# Approximate values from a learned model for possibly hypothetical materials

amorphous Y$_{0.58}$La$_{0.33}$Si$_{0.09}$O$_{1.55}$ was studied in ML-r2SCAN (remark: a learned potential made the glass), where its estimated gap with tail states equals 4.0 eV.